ML estimates

With ML-r2SCAN+rVV10, we obtain for amorphous Au67Mn33 oxynitride with 22% N (remark: a learned potential made the glass) a formation energy of -0.91 eV/atom.
With ML-r2SCAN+rVV10, we obtain for amorphous Si88Ni12 oxynitride with 23% N (remark: a learned potential made the glass) a formation energy of -2.36 eV/atom.
Calculations on amorphous Se-Ge-Co (30 at.% Ge and 6 at.% Co, balance Se) with ML-r2SCAN+rVV10 (remark: a learned potential made the glass) yield a formation energy of -0.22 eV/atom.
Calculations on amorphous Sn-Bi-O (cation ratio Sn:Bi = 86:14) with ML-r2SCAN+rVV10 (remark: a learned potential made the glass) yield a formation energy of -1.72 eV/atom.
Calculations on amorphous B44.1O35.2N20.7 with ML-r2SCAN+rVV10 (remark: a learned potential made the glass) yield a formation energy of -1.86 eV/atom.
Calculations on amorphous niobium tantalum hafnium zirconium oxide (Nb0.53Ta0.2Hf0.19Zr0.08O2.365) with ML-r2SCAN+rVV10 (remark: a learned potential made the glass) yield a formation energy of -3.09 eV/atom.
Calculations on amorphous Co-B-W (39 at.% B and 8 at.% W, balance Co) with ML-DFT-r2SCAN (remark: a learned potential made the glass) yield a formation energy of -0.02 eV/atom.
With ML-r2SCAN+rVV10, we obtain for amorphous silicon boron potassium oxide (Si0.44B0.3K0.26O1.46) (remark: a learned potential made the glass) a formation energy of -2.72 eV/atom.
With ML-r2SCAN+rVV10, we obtain for amorphous SiN0.235 (2.700 g/cc) (remark: a learned potential made the glass) a formation energy of -0.10 eV/atom.
With ML-r2SCAN+rVV10, we obtain for amorphous silicon boron aluminum oxide (Si0.43B0.36Al0.21O1.715) (remark: a learned potential made the glass) a formation energy of -2.84 eV/atom.
Calculations on amorphous Fe-Co-B (36 at.% Co and 20 at.% B, balance Fe) with ML-DFT-r2SCAN (remark: a learned potential made the glass) yield a formation energy of 0.01 eV/atom.
Calculations on amorphous Ti-doped SnO2 (18 cation % Ti) with ML-r2SCAN+rVV10 (remark: a learned potential made the glass) yield a formation energy of -2.01 eV/atom.
With ML-DFT-r2SCAN, we obtain for amorphous W-Mo-Ta (29 at.% Mo and 21 at.% Ta, balance W) (remark: a learned potential made the glass) a formation energy of 0.32 eV/atom.
Calculations on amorphous Si-Mg-B-Al-O (cation ratio Si:Mg:B:Al = 91:4:3:2) with ML-r2SCAN+rVV10 (remark: a learned potential made the glass) yield a formation energy of -2.96 eV/atom.
Calculations on amorphous Mg24.2Ga22.3O44.9N8.6 with ML-r2SCAN+rVV10 (remark: a learned potential made the glass) yield a formation energy of -2.14 eV/atom.
With ML-r2SCAN+rVV10, we obtain for amorphous Ni61H39 at 1.626 g/cm³ (remark: a learned potential made the glass) a formation energy of 0.13 eV/atom.
Calculations on amorphous Ni-Hf (13 at.% Hf, balance Ni) with ML-DFT-r2SCAN (remark: a learned potential made the glass) yield a formation energy of -0.11 eV/atom.
With ML-r2SCAN+rVV10, we obtain for amorphous Zr-Al-Ta-O (cation ratio Zr:Al:Ta = 93:4:3) (remark: a learned potential made the glass) a formation energy of -3.63 eV/atom.
Calculations on amorphous Ti58Zn34B8 with ML-DFT-r2SCAN (remark: a learned potential made the glass) yield a formation energy of -0.10 eV/atom.
Calculations on amorphous N68C32 oxide with ML-r2SCAN+rVV10 (remark: a learned potential made the glass) yield a formation energy of -1.26 eV/atom.
With ML-r2SCAN+rVV10, we obtain for amorphous hafnium tungsten silicon niobium oxide (Hf0.51W0.27Si0.14Nb0.08O2.31) (remark: a learned potential made the glass) a formation energy of -3.04 eV/atom.
Calculations on amorphous Ta98H2 at 3.098 g/cm³ with ML-r2SCAN+rVV10 (remark: a learned potential made the glass) yield a formation energy of 0.48 eV/atom.
Calculations on amorphous Hf89Cu11 oxide with ML-r2SCAN+rVV10 (remark: a learned potential made the glass) yield a formation energy of -3.54 eV/atom.
With ML-r2SCAN+rVV10, we obtain for amorphous Sb22Te43As35 (remark: a learned potential made the glass) a formation energy of 0.07 eV/atom.